Machine-learning estimates, not calculations

Within ML-HSE06, Li in an interstitial position neighboring Ga-site Na in monoclinic Ga2O3 (remark: shallow levels aren't counted) is found to have a transition level above valence band (+2/+1) of 0.32 eV.

Within ML-predicted HSE06, N-site Si neighboring Ga-site Ca in GaN (remark: shallow levels aren't counted) is found to have a transition level above valence band (+4/+2) of 1.03 eV.

Ca on Hf's site next to In on Hf's site in HfO2 (Pca21) was studied in ML-estimated HSE06 (remark: shallow levels aren't counted), where its transition level above valence band (-1/-3) equals 1.5 eV.

Within surrogate HSE06, C on O's site next to Cd on Si's site in α-quartz SiO2 (P3221) (remark: shallow levels aren't counted) is found to have a transition level above valence band (-2/-3) of 6.58 eV.

Within surrogate HSE06, Zr-site Lu neighboring Hf-site Ga in ordered Hf0.5Zr0.5O2 (Pc, No. 7) (ordered alloy structure) (remark: shallow levels aren't counted) is found to have a transition level above valence band (-2/-4) of 5.43 eV.

Within estimated HSE06, vanadium in an interstitial position neighboring Cr in an interstitial position in Si (remark: shallow levels aren't counted) is found to have a transition level above valence band (+1/0) of 1.06 eV.

Within estimated HSE06, Fe in an interstitial position neighboring Co in an interstitial position in 4H-SiC (remark: shallow levels aren't counted) is found to have a transition level above valence band (+1/0) of 2.38 eV.

Ni in an interstitial position neighboring Al-site C in alpha-Al2O3 was studied in surrogate HSE06 (remark: shallow levels aren't counted), where its transition level above valence band (+3/+2) equals 2.46 eV.